Predictions of a model fitted to DFT for known or invented materials (not simulated directly)

[ML-r2SCAN+rVV10 with HSE06 band edges] Bi(0001) contact to ML MoS2 (remark: this method failed a lab check): n-type Schottky barrier height = 0.18 eV
[ML-r2SCAN+rVV10 with HSE06 band edges] CoSi2(111) contact to ML WSSe (S side down) (remark: this method failed a lab check): n-type Schottky barrier height = 1.10 eV
[ML-r2SCAN+rVV10 with HSE06 band edges] Mo(110) contact to ML HfS2 (remark: this method failed a lab check): n-type Schottky barrier height = 0.41 eV
[ML-r2SCAN+rVV10 with HSE06 band edges] As(01-12) contact to ML MoS2 (remark: this method failed a lab check): n-type Schottky barrier height = 0.40 eV
[ML-r2SCAN+rVV10 with HSE06 band edges] monolayer PtSe2 on Sn(100) (remark: this method failed a lab check): n-type Schottky barrier height = 0.71 eV
[ML-r2SCAN+rVV10 with HSE06 band edges] monolayer ZrSe2 on Cu(110) (remark: this method failed a lab check): n-type Schottky barrier height = 0.24 eV
[ML-r2SCAN+rVV10 with HSE06 band edges] monolayer WSe2 on Ca2N (remark: this method failed a lab check): n-type Schottky barrier height = 0.58 eV
[ML-r2SCAN+rVV10 with HSE06 band edges] Tl(0001) contact to ML WSSe (S side down) (remark: this method failed a lab check): n-type Schottky barrier height = 0.21 eV
[ML-r2SCAN+rVV10 with HSE06 band edges] NbS2 contact to ML MoS2 (remark: this method failed a lab check): n-type Schottky barrier height = 1.74 eV
[ML-r2SCAN+rVV10 with HSE06 band edges] VS2 contact to ML BiOI (remark: this method failed a lab check): n-type Schottky barrier height = 0.79 eV
[ML-r2SCAN+rVV10 with HSE06 band edges] Pd(111) contact to ML PbI2 (remark: this method failed a lab check): n-type Schottky barrier height = 0.66 eV
[ML-r2SCAN+rVV10 with HSE06 band edges] NbSe2 contact to ML α-In2Se3 (tetrahedral In down) (remark: this method failed a lab check): n-type Schottky barrier height = 1.34 eV
[ML-r2SCAN+rVV10 with HSE06 band edges] Cu(111) contact to ML PbI2 (remark: this method failed a lab check): n-type Schottky barrier height = -0.14 eV
[ML-r2SCAN+rVV10 with HSE06 band edges] TiSe2 contact to ML WSe2 (remark: this method failed a lab check): n-type Schottky barrier height = 1.80 eV
[ML-r2SCAN+rVV10 with HSE06 band edges] Ta(110) contact to ML GaS (remark: this method failed a lab check): n-type Schottky barrier height = 1.61 eV
[ML-r2SCAN+rVV10 with HSE06 band edges] TiSe2 contact to ML SnS2 (remark: this method failed a lab check): n-type Schottky barrier height = 0.51 eV
[ML-r2SCAN+rVV10 with HSE06 band edges] monolayer MoTe2 on NbC(100) (remark: this method failed a lab check): n-type Schottky barrier height = 0.25 eV
[ML-r2SCAN+rVV10 with HSE06 band edges] ZrSiSe contact to ML SnO (remark: this method failed a lab check): n-type Schottky barrier height = 2.33 eV
[ML-r2SCAN+rVV10 with HSE06 band edges] Ru(10-10) contact to ML PbI2 (remark: this method failed a lab check): n-type Schottky barrier height = 0.20 eV
[ML-r2SCAN+rVV10 with HSE06 band edges] HfSiS contact to ML PtSe2 (remark: this method failed a lab check): n-type Schottky barrier height = 0.76 eV
[ML-r2SCAN+rVV10 with HSE06 band edges] Re(0001) contact to ML SnO (remark: this method failed a lab check): n-type Schottky barrier height = 1.59 eV
[ML-r2SCAN+rVV10 with HSE06 band edges] monolayer GeS on WSi2(110) (remark: this method failed a lab check): n-type Schottky barrier height = 0.89 eV
[ML-r2SCAN+rVV10 with HSE06 band edges] Pd(110) contact to ML MoSe2 (remark: this method failed a lab check): n-type Schottky barrier height = 0.97 eV
[ML-r2SCAN+rVV10 with HSE06 band edges] Hf(0001) contact to ML PdSe2 (remark: this method failed a lab check): n-type Schottky barrier height = 1.20 eV
[ML-r2SCAN+rVV10 with HSE06 band edges] Sb(0001) contact to ML HfS2 (remark: this method failed a lab check): n-type Schottky barrier height = 0.24 eV
[ML-r2SCAN+rVV10 with HSE06 band edges] Ir(111) contact to ML Bi2Te3 (remark: this method failed a lab check): n-type Schottky barrier height = -0.59 eV
[ML-r2SCAN+rVV10 with HSE06 band edges] Ti2CCl2 contact to ML ZrNCl (remark: this method failed a lab check): n-type Schottky barrier height = 0.27 eV
[ML-r2SCAN+rVV10 with HSE06 band edges] Cr(110) contact to ML PtTe2 (remark: this method failed a lab check): n-type Schottky barrier height = 1.03 eV
[ML-r2SCAN+rVV10 with HSE06 band edges] monolayer WSe2 on Nb2CS2 (remark: this method failed a lab check): n-type Schottky barrier height = 1.85 eV
[ML-r2SCAN+rVV10 with HSE06 band edges] monolayer Bi2Te3 on Sc(0001) (remark: this method failed a lab check): n-type Schottky barrier height = -0.70 eV
[ML-r2SCAN+rVV10 with HSE06 band edges] monolayer HfS2 on Sn(100) (remark: this method failed a lab check): n-type Schottky barrier height = 0.28 eV
[ML-r2SCAN+rVV10 with HSE06 band edges] monolayer BiOI on 1T-TaSe2 (remark: this method failed a lab check): n-type Schottky barrier height = 0.20 eV